Estimates, from a fitted model

Columns: ML-estimated volume per atom [Å³ per atom]; ML-estimated rigidity [GPa]; ML-estimated formation enthalpy per atom [eV atom⁻¹]; ML-estimated CTE [10⁻⁶ K⁻¹]
As1 Ca2 H1 S4, 22 18 -1.25 16
Al1 Li1 Nb2 O10 Sb2, 12.5 50 -2.46 10
Mn1 Na2 S3, 21 18 -1.05 23
Sr2CoSe2Cl2O6, 17.0 22 -1.92 18
Nb2 O6 W1 (P1̄, No. 2), 11.7 90 -2.57 6.1
Fe1 O4 Se1 (P2₁/c, No. 14), 13.1 31 -1.17 13
HfN₀.₃Si₀.₇Cl₀.₇, 17.6 57 -1.41 12
Cu1 Mg2 O7 Si2, 11.2 56 -2.81 6.9
Eu2 Mo3 Na2 Se12, 26 13 -0.93 17
Dy1 Ga1 S3, 22 30 -1.64 10
Rb2HgCl4, 33 4.6 -1.64 35
Cs5 La1 O14 Sb4 (P1̄, No. 2), 19.4 22 -2.05 19
Cl1 Nd1 O6 S2 Zn1, 15.5 25 -2.09 15
Ag2 Cd1 Si1 Te4, 30 15 -0.21 7.5
Na3Zn2F7, 12.2 25 -2.83 20
Bi1 Ga1 I6, 42 6.8 -0.49 27
Rb₀.₃Cs₂.₇W₂Cl₉, 29 8 -1.65 31
Cs2KFeF6, 18.6 17 -2.93 23
Ag4 S3 Tl2, 22 11 -0.21 21
Cl3 Cr1 H9 N3, 11.4 12 -0.65 26
BaCu2Ta2O8, 12.4 71 -2.51 9
Cs2 H9 Re1, 15.6 6.1 -0.24 34
Be1 Br4 I3 Li3 Rb2, 32 6.6 -1.60 40
Bi1 Pt2 Si2, 18.0 50 -0.47 11
K2 N4 Pt1 S4, 21 9 -0.11 32
Al2 Cu1 O6 Sr2, 13.7 45 -2.92 8
Nd₀.₉Se₀.₁PtMg, 22 29 -0.94 14
Na1 O2 P1 Se1, 18.7 11 -1.84 25
Cl3 O13 Tl1 V2, 15.4 12 -0.78 26
Cu4 Ge2 Mn3, 13.5 46 -0.09 18
Al2 F1 Nb11 O20 Rb4, 13.5 79 -2.65 10
Al3 Ba4 N6 Na1, 17.1 42 -1.09 12